These calculated values have been blurred a little, so none is exact.

Approximate HSE06 binding energy (positive if they attract) (Y_Sn(+1) + H_i(+1) + 2 e⁻ → Y_Sn–H_i(0)) for Y replacing Sn next to H at an interstitial site in α-SnO (#129): 1.87 eV.
Next is Si on Sb's site next to Si on Sb's site in zinc-blende GaSb (F-43m), where approximate r²SCAN puts the binding energy (positive if they attract) (Si_Sb(-1) + Si_Sb(-1) → Si_Sb–Si_Sb(-2)) at -0.2 eV.
The approximate r²SCAN binding energy (positive if they attract) (N_O(-1) + Na_Cu(0) → N_O–Na_Cu(-1)) for N on O's site next to Na on Cu's site in Cu2O (Pn-3m) is -1.07 eV.
System: Ag replacing Zn next to Al replacing Zn in ZnO; functional: approximate r²SCAN; binding energy (positive if they attract) (Ag_Zn(0) + Al_Zn(+1) → Ag_Zn–Al_Zn(+1)): 0.13 eV.
Entry for interstitial C next to interstitial H in C (Fd-3m): approximate r²SCAN binding energy (positive if they attract) (C_i(0) + H_i(-1) → C_i–H_i(-1)) = about 3.3 eV.
According to approximate HSE06, the binding energy (positive if they attract) (Cd_Ga(-1) + Si_Ga(+1) → Cd_Ga–Si_Ga(0)) for Cd on Ga's site next to Si on Ga's site in wurtzite GaN (P63mc) equals about 0.84 eV.
The short answer is that the approximate PBE0 binding energy (positive if they attract) (Ca_Zr(0) + Y_Zr(-1) → Ca_Zr–Y_Zr(-1)) for Ca replacing Zr next to Y replacing Zr in baddeleyite (ZrO2) (remark: the host may rearrange around Ca_Zr–Y_Zr(-1); the host may rearrange around Ca_Zr(0)) is about 0.2 eV.
Approximate HSE06 | Ca replacing Al next to Ca replacing Al in corundum (Al2O3) | binding energy (positive if they attract) (Fermi level at mid-gap) | about -0.22 eV
